Estimates, from a fitted model

For each compound: ML-estimated formation enthalpy [eV/atom]; ML-estimated Debye temperature [K]; ML-estimated melting temperature [K]; ML-estimated volume per atom [Å³]
C$_{3}$O$_{8}$ (R$\bar{3}$m, no. 166) is -0.38 230 218 13.96
Heusler MnSiRh$_{2}$ is -0.71 350 1673 13.10
CeCsF$_{4}$ is -3.94 250 1283 19.04
Cs2AgNdCl6 is -2.18 170 947 31.5
Sb$_{3}$O$_{8}$ is -1.43 500 1464 11.26
Sm$_{2}$BN$_{3}$ is -1.57 390 1960 13.51
Sr$_{4}$Sb$_{3}$ is -1.15 190 1719 35.1
Cs4Y3Cr2Bi3O17 is -2.28 250 1249 18.18